Surrogate-model predictions

{"formula": "CdTe (100)/SiC2N4 (100) stack", "xc": "ML-r²SCAN+rVV10", "ideal work of separation [J/m^2]": 1.32}